Machine-learning estimates, not calculations

surrogate r2SCAN gives Ti on interstitial sites, q = +1 in HfO2 (Pca21) (polar orthorhombic) a hopping barrier for long-range diffusion of 2.74 eV.